A machine-learned model estimated all of the following values to approximate the stated functional; they are not calculations or measurements. Some random noise has been added.

For the dopant segregation energy of the amorphous Hf0.6Mg0.4O1.6/Si(001) interface with a single Nb interstitial (remark: an idealized interface; a learned potential made the glass), ML-estimated r2SCAN yields 0.00 eV.
Modelling substitutional Zn at the plane of contact between TiAl2 and Si(001) (remark: an idealized interface) with ML-estimated r2SCAN, one finds that the minimum segregation energy (interface minus semiconductor interior, at the most favourable site) is about -2.11 eV.
For reference, the ML-estimated r2SCAN dopant segregation energy for one Co atom in an interstitial position at the interface that Si(001) forms with Sr (fcc) (remark: an idealized interface) is -1.2 eV.
For an interface between Fe3Si (D03) and Si(111) containing Be occupying one Si site (remark: an idealized interface), we find the ML-estimated r2SCAN bulk-to-interface transfer energy (dopant energy at the best interface site minus that in the semiconductor) to be about -1.45 eV.
The ML-estimated r2SCAN functional places the segregation energy per dopant atom for the Sn_Si substitutional defect at the SiGe(001) face beneath a layer of amorphous La0.9Ga0.1O1.5 (remark: an idealized interface; a learned potential made the glass) at -0.3 eV.
In this work, the best-site segregation energy for the amorphous Y0.6B0.4O1.5/Si(001) heterointerface hosting a single Co interstitial (remark: an idealized interface; a learned potential made the glass) at the ML-estimated r2SCAN level is 0.23 eV.
If you need the segregation energy (best interface site versus semiconductor bulk, negative values favour pile-up) for an extra Na atom between lattice sites at an interface site in the Ti5Sn3/Si(111) stack (remark: an idealized interface), ML-estimated r2SCAN gives about -1.0 eV.
For a system consisting of one Pt atom in an interstitial position at the interface of Si(001) with an overlayer of amorphous Ta0.6Si0.4O2.3 (remark: an idealized interface; a learned potential made the glass), the ML-estimated r2SCAN minimum segregation energy (interface minus semiconductor interior, at the most favourable site) is about -0.5 eV.
